Surrogate-model predictions

HfO2 (space group P21/c), interstitial Fe atom carrying total charge +3, monoclinic by ML-predicted HSE06 -> kinetic barrier to long-range diffusion 3.37 eV